Machine-learning estimates, not calculations

ML-predicted HSE06 run on polar orthorhombic HfO2, Mn on Hf's site next to Sr on Hf's site finished: binding energy (attraction positive) for Mn_Hf(-3) + Sr_Hf(-2) → Mn_Hf–Sr_Hf(-5) = -0.78 eV
surrogate HSE06 run on Hf0.5Zr0.5O2 in hafnia's polar orthorhombic form, with Hf and Zr in alternate (001) planes, nearest-neighbor pair of a titanium atom occupying a hafnium site and calcium replacing a zirconium atom finished: binding energy of the neutral pair = 0.46 eV
ML-HSE06 run on 4H-SiC (P63mc), interstitial Co next to interstitial N finished: binding energy (positive if they attract) (Fermi level at the valence band's top) = 0.09 eV
surrogate HSE06 run on germanium, Pt atom occupying a Ge site next to interstitial F finished: pair binding energy at total charge -1 = 0.55 eV
surrogate HSE06 run on wurtzite AlN (P63mc), nearest-neighbor pair of S in place of one N atom and Nb on the Al site finished: binding energy of the +3 complex = -1.2 eV
ML-predicted HSE06 run on α-quartz SiO2, substitutional Zn on the Si site and the B_Si substitutional defect on neighbouring sites finished: binding energy for B_Si(0) + Zn_Si(0) → B_Si–Zn_Si(0) = 1.55 eV
estimated HSE06 run on α-Al2O3, complex of interstitial Li and a Li interstitial finished: pair binding energy (Li_i(+1) + Li_i(+1) → Li_i–Li_i(+2)) = -0.22 eV
ML-predicted HSE06 run on monoclinic ZrO2 (P21/c), Ba_Zr substitutional defect paired with the Sr-on-Zr substitution at nearest-neighbour distance finished: binding energy (positive if they attract) (between neutral defects) = 1.54 eV
ML-estimated HSE06 run on 2H-WSe₂ (P6₃/mmc, No. 194), complex of an interstitial vanadium atom and an interstitial Fe atom finished: association energy (EF at the VBM, energy released on pairing) = -0.92 eV
surrogate HSE06 run on silicon, complex of the Ni interstitial and an interstitial O atom at nearest-neighbour separation finished: binding energy for E_F pinned at the conduction band's bottom = 0.36 eV
ML-HSE06 run on bulk 2H-MoS2, 1NN complex of P at a site normally held by S with As at a site normally held by S finished: association energy for As_S(0) + P_S(-1) → As_S–P_S(-1) = 0.18 eV
estimated HSE06 run on wurtzite GaN, complex of the N_i defect and the Cd-on-Ga substitution at nearest-neighbour separation finished: energy lowering upon pairing, Cd_Ga(0) + N_i(+1) → Cd_Ga–N_i(+1) = 1.33 eV